Machine-learning estimates, not calculations

crystal; symmetry; system; method; remark; result
rutile (TiO2); -; substitutional Cl on the O site immediately neighbouring a single C atom replacing Ti; estimated HSE06; shallow levels aren't counted; +3/+1 level relative to the VBM 0.62 eV
beta-Si3N4; -; Fe_Si-Lu_Si pair; ML-predicted HSE06; shallow levels aren't counted; transition level for -1/-2 relative to the VBM 2 eV
polar orthorhombic HfO2; -; P on the O sublattice immediately neighbouring Al occupying one Hf site; ML-predicted HSE06; shallow levels aren't counted; energy of the 0/-2 transition above the valence band top 3.07 eV
A-La2O3; -; N on the O sublattice directly beside In at a site normally held by La; ML-predicted HSE06; shallow levels aren't counted; transition level above valence band (-1/-3) 4.85 eV
HfZrO4; Pc; Ta_Hf-Zn_Hf complex, an ordered alloy; surrogate HSE06; shallow levels aren't counted; +3/+2 level relative to the VBM 0.28 eV
silicon; -; Ba on Si's site next to interstitial Cr; estimated HSE06; shallow levels aren't counted; +2/+1 level, VBM-referenced 0.15 eV
4H-SiC; P63mc; Pd on Si's site next to vanadium (V, which isn't a vacancy) on Si's site; ML-estimated DFT-HSE06; shallow levels aren't counted; transition level above valence band (-1/-2) 2.44 eV
HfSiO4; I41/amd; nearest-neighbour configuration of a single Fe interstitial and the Ti_Si substitutional defect; ML-estimated HSE06; shallow levels aren't counted; transition level above valence band (+1/0) 3.89 eV
alpha-quartz SiO2; P3221; complex of a S atom occupying an O site and Sb substituting for Si; ML-predicted HSE06; shallow levels aren't counted; transition level above valence band (+1/0) 4.59 eV
bixbyite In2O3; -; interstitial H next to one Te atom in place of a host O atom; surrogate HSE06; shallow levels aren't counted; +3/+1 level relative to the VBM 1.02 eV
β-Ga2O3; -; Mg_Ga substitution beside Cu in place of one Ga atom; ML-predicted HSE06; shallow levels aren't counted; energy of the -2/-3 transition above the valence band top 3.31 eV
crystalline InGaZnO4, with Ga and Zn ordered in rows; -; La_Ga-V_O pair; surrogate HSE06; shallow levels aren't counted; ε(+2/0) referenced to the valence band edge 2.65 eV